Surrogate-model predictions for known or invented materials (not calculations):

At the ML-r2SCAN+rVV10 level, Ta-terminated TaN(10−11) (tungsten carbide type) covered by Rh(111) (remark: this method failed a lab check) shows a work of separation of 5.36 J m-2.
At the ML-r2SCAN+rVV10 level, CrB-structured NbB(010) covered by Os(0001) (remark: this method failed a lab check) shows a work of separation of 5.26 J m-2.
At the ML-r2SCAN+rVV10 level, cubic perovskite-structured KTaO$_3$(110) covered by Li(110) (remark: this method failed a lab check) shows a work of separation of 1.50 J m-2.
At the ML-r2SCAN+rVV10 level, K(110) on ZrO2(001) (tetragonal zirconia structure) (remark: this method failed a lab check) shows a work of separation of 0.57 J m-2.
According to ML-r2SCAN+rVV10, Na(110) on Ti-ended Ti2SnC(0001) (211 MAX structure) (remark: this method failed a lab check) has a work of separation of 1.45 J m-2.
According to ML-r2SCAN+rVV10, W(110) on S-ended Ti2SC(0001) (211 MAX structure) (remark: this method failed a lab check) has a work of separation of 3.16 J m-2.
According to ML-r2SCAN+rVV10, ζ-Fe2N-structured Mo$_2$C(101) covered by TiAl(101) (remark: this method failed a lab check) has a work of separation of 4.17 J m-2.
At the ML-r2SCAN+rVV10 level, rutile-structured SnO$_2$(110) covered by Rh(001) (remark: this method failed a lab check) shows a work of separation of 2.03 J m-2.